Estimated by a model fitted to DFT

formula	method	remark	work of separation [J/m²]
Cmcm TlI(010) on C2/c BiO2(11-1)	estimated r²SCAN+rVV10	-	0.46
film of Ni3Sn4(100) [C2/m] on TaS2(0001) [P6_3/mmc]	estimated r²SCAN+rVV10	-	1.62
film of LaRh(010) [Cmcm] on TiAl3(112) [I4/mmm]	estimated r²SCAN+rVV10	-	2.09
film of YbHg(100) [Pm-3m] on Ge(111) [Fd-3m]	estimated r²SCAN+rVV10	this method failed a lab check: work of separation	2.71
film of Mo3Si(111) [Pm-3n] on Pt2Si3(0001) [P6_3/mmc]	estimated r²SCAN+rVV10	-	4.29
Pa-3 PdAs2(100) on F-43m TiCoSb(100)	estimated r²SCAN+rVV10	this method failed a lab check: work of separation	2.56
film of TbHg(100) [Pm-3m] on Mo2N(100) [I4_1/amd]	estimated r²SCAN+rVV10	-	3.12
film of NbO(100) [Pm-3m] on AlB2(10-11) [P6/mmm]	estimated r²SCAN+rVV10	-	3.47
film of MoTe2(001) [P2_1/m] on BaAg2(121) [Imma]	estimated r²SCAN+rVV10	-	0.97
Pm-3m NbO(100) on Immm V3B4(110)	estimated r²SCAN+rVV10	-	5
RuAl(110)/TiN(110)	estimated r²SCAN+rVV10	this method has passed no lab check, and failed one on pairs that react	3.66
Fd-3m LaNi2(100) on Pm-3m CoGa(110)	estimated r²SCAN+rVV10	-	2.94